These calculated values have been blurred a little, so none is exact.

The table lists the approximate dielectric-dependent hybrid+SOC hole barrier from BiScO3 into SrHfO3 for the BiScO3/SrHfO3 interface on a (001) LaScO3 substrate as 1.18 eV.
Approximate r2SCAN+rVV10 with HSE06 band edges | a TaN(100) contact to single-layer Bi2Te3 (remark: this method failed a lab check: a barrier's change between two contacts, against spectra) | p-type Schottky barrier | 2.0 eV
Turning to an oxygen-for-nitrogen substitution next to a nitrogen vacancy in aluminum nitride, the approximate hybrid DFT (HSE06) binding energy Eb for neutral defects (positive if bound) amounts to about 1.56 eV.
The short answer is that the approximate DFT (r2SCAN) metastable (3-/2-) defect level above the top of the valence band for a nitrogen-for-oxygen substitution next to an aluminum vacancy in sapphire (alumina) (remark: N_O–v_Al can rearrange into a lower defect) is about 2.00 eV.
